Machine-learning estimates, not calculations

Crystal  Case  Functional  Result
4H-SiC  complex of the H-on-Si substitution and Zr on the C sublattice at nearest-neighbour separation  estimated HSE06  neutral-state association energy 5.33 eV
α-Al2O3  Y_Al-Cl_i complex  estimated HSE06  binding energy (positive if they attract) (Fermi level at the valence band's top) 0.15 eV
polar orthorhombic HfO2  nickel atom occupying a hafnium site beside a carbon atom occupying a hafnium site  estimated HSE06  binding energy of the complex formed via C_Hf(+2) + Ni_Hf(+1) → C_Hf–Ni_Hf(+3) 0.94 eV